Output of a DFT surrogate for possibly hypothetical materials (not first-principles results)

compound	space group	system	method	remark	result
Zn2Rh4CuHf	P4/mmm, No. 123	-	ML-r²SCAN	-	absorptive part of the interband relative permittivity at 0.75 eV 39.7
a-Ti6P75N19 (at.%)	-	-	ML-r²SCAN	a learned potential made the glass	mean coordination number ⟨r⟩ 4.4
GaTlP2S6	P4/nbm, No. 125	-	ML-r²SCAN	-	frequency of the highest phonon mode 608 cm-1
Ga6Al5Mo	Immm, No. 71	-	ML-r²SCAN	-	spin polarization of the current 4 %
Bi2Mg2Sr	P-3m1, No. 164	-	ML-r2SCAN+rVV10 and r2SCAN	-	E_b (hole polaron) 9.9 meV
GeTeO5	P2_1/c, No. 14	-	ML-r2SCAN + SOC	-	coefficient α of the SOC-induced valence-band spin splitting 0.0000 eV Å
Co3NaSbO6	R-3c, No. 167	-	ML-r2SCAN and HSE06	-	frequency of the strongest IR mode 480 cm-1
Zr2CuRbF11	P-1, No. 2	-	ML-r2SCAN and HSE06	-	ε_0 − ε_∞ 5.7
Hf7ScZn10N17	P-1	-	ML-r2SCAN + SOC	-	spin-splitting parameter α of the conduction band 0.0000 eV Å
Cu2CdGeS2Se2	C2	-	ML-r2SCAN+rVV10	-	splitting of the top two valence bands 0.001 eV
MnCuSn	F-43m	-	ML-r²SCAN	-	DOS(E_F) 0.279 per eV per atom
Sc4InGaN	P21/c	-	ML-r²SCAN	-	VLT (10 nm film) 29.6 %
GeIrSe	P2_1, No. 4	chlorine substitutional on selenium, in the growth that favours it most	ML-r2SCAN with HSE06 band edges	further charges may be stable	E_form at the VBM (q = -1) 1.99 eV
Fe2Gd6N	C2/m, No. 12	-	ML-r²SCAN	-	K/G 2.14
aluminum fluoride oxide	P4/nmm, No. 129	(101) surface plane, from the bulk band edges	ML-HSE	-	E_vac − E_CBM 1.92 eV
Pn-3m Cu2O(110) on Immm Na2PtO2(001)	-	-	ML-r2SCAN+rVV10 with HSE06 band edges	-	CBO (film relative to the substrate) -0.67 eV